Machine-learning estimates, not calculations

Calculations on P-3m1 Sm2O2Se(01-11) on Pm-3m KZnF3(110) with ML-estimated r2SCAN+rVV10 yield an interface separation energy of 0.8 J m⁻².

Calculations on Tc(10-10) on NdOCl(001) with ML-estimated r2SCAN+rVV10 (remark: this method failed a lab check: work of separation) yield an interface separation energy of 0.7 J m⁻².

With ML-estimated r2SCAN+rVV10, we obtain for Th(110) on ZrPtGe(001) an interface separation energy of 4 J m⁻².

Calculations on TaSi2(10-11) on KDyS2(0001) with ML-estimated r2SCAN+rVV10 (remark: this method failed a lab check: work of separation) yield an interface separation energy of 0.4 J m⁻².

Calculations on YPd3(111) on Zr3AlN(001) with ML-estimated r2SCAN+rVV10 yield an interface separation energy of 3.2 J m⁻².

Calculations on Pm-3m ThTe(110) on C2/m Hf2Te(001) with ML-estimated r2SCAN+rVV10 yield an interface separation energy of 1.4 J m⁻².

With ML-estimated r2SCAN+rVV10, we obtain for P-3m1 Sc2C(0001) on Pm-3m LaSn3(100) an interface separation energy of 2.5 J m⁻².

With ML-estimated r2SCAN+rVV10, we obtain for VH2(110) on PdAs2(110) an interface separation energy of 2 J m⁻².

Calculations on WB2(0001) on SrMg2As2(10-11) with ML-estimated r2SCAN+rVV10 (remark: this method failed a lab check: work of separation) yield an interface separation energy of 1.8 J m⁻².

With ML-estimated r2SCAN+rVV10, we obtain for TaB(001) on Ru2B3(10-10) an interface separation energy of 4.9 J m⁻².

With ML-estimated r2SCAN+rVV10, we obtain for TiN(100) on NbRuSb(100) (remark: this method failed a lab check: work of separation) an interface separation energy of 2 J m⁻².

Calculations on TaSb2(10-1) on monoclinic MoO2(010) with ML-estimated r2SCAN+rVV10 yield an interface separation energy of 0.7 J m⁻².

Calculations on K2PtS2(011) on SrF2(111) with ML-estimated r2SCAN+rVV10 yield an interface separation energy of 0.4 J m⁻².

With ML-estimated r2SCAN+rVV10, we obtain for Fm-3m DyH2(110) on Cm AlGa3N4(010) [wurtzite (11-20)] (remark: this method failed a lab check: work of separation) an interface separation energy of 1.7 J m⁻².

Calculations on Ti-terminated Ti2AlN(0001) with a Re(0001) overlayer with ML-estimated r2SCAN+rVV10 (remark: this method has passed no lab check, and failed one on pairs that react) yield a work of interfacial separation per unit area of 5.6 J m⁻².

With ML-estimated r2SCAN+rVV10, we obtain for LaCuOS(102) on ZnSe(110) an interface separation energy of 0.8 J m⁻².

Calculations on YZn(110) on LaCuOS(102) with ML-estimated r2SCAN+rVV10 (remark: this method failed a lab check: work of separation) yield an interface separation energy of 1.6 J m⁻².

With ML-estimated r2SCAN+rVV10, we obtain for Ta2GaC(0001) on LaBr3(10-10) (remark: this method failed a lab check: work of separation) an interface separation energy of 0.7 J m⁻².

With ML-estimated r2SCAN+rVV10, we obtain for PdCoO2(0001) on MoP(0001) an interface separation energy of 5.5 J m⁻².

Calculations on ScPd3(100) on BaMgF4(010) with ML-estimated r2SCAN+rVV10 (remark: this method failed a lab check: work of separation) yield an interface separation energy of 1 J m⁻².

With ML-estimated r2SCAN+rVV10, we obtain for ThRh3(111) on Nb3Pt(110) an interface separation energy of 4.5 J m⁻².

Calculations on HfTe2(0001) on TiO2(101) (I41/amd) with ML-estimated r2SCAN+rVV10 (remark: this method failed a lab check: work of separation) yield an interface separation energy of 0.3 J m⁻².

With ML-estimated r2SCAN+rVV10, we obtain for Ir(100) on ScB2(11-20) an interface separation energy of 5.4 J m⁻².

Calculations on Ag(001) on Sn-ended Ti2SnC(0001) (211 MAX structure) with ML-estimated r2SCAN+rVV10 (remark: this method has passed no lab check, and failed one on pairs that react) yield a work of interfacial separation per unit area of 1.9 J m⁻².

With ML-estimated r2SCAN+rVV10, we obtain for LaScO3(010) with a Rh(001) overlayer (remark: this method failed a lab check: a work of adhesion's change between two substrates) a work of interfacial separation per unit area of 1.7 J m⁻².

Calculations on Ta2Si(211) on Ti2GaN(10-10) with ML-estimated r2SCAN+rVV10 yield an interface separation energy of 2.3 J m⁻².

With ML-estimated r2SCAN+rVV10, we obtain for PbF2(110) with a Zr(0001) overlayer (remark: this method failed a lab check: a work of adhesion's change between two substrates) a work of interfacial separation per unit area of 2.5 J m⁻².

With ML-estimated r2SCAN+rVV10, we obtain for P-31m Ta2N(10-10) on Fdd2 PdF4(100) (remark: this method failed a lab check: work of separation) an interface separation energy of 6.3 J m⁻².

Calculations on PrHg(111) on SrHg(111) with ML-estimated r2SCAN+rVV10 yield an interface separation energy of 2 J m⁻².

With ML-estimated r2SCAN+rVV10, we obtain for Pnnm Zr2Se(110) on Cmcm TiSi2(010) an interface separation energy of 3.7 J m⁻².

Calculations on ScTe(10-10) on Fe3Si(111) with ML-estimated r2SCAN+rVV10 yield an interface separation energy of 1.5 J m⁻².

Calculations on TaC(100) on HfRu(100) with ML-estimated r2SCAN+rVV10 yield an interface separation energy of 5.3 J m⁻².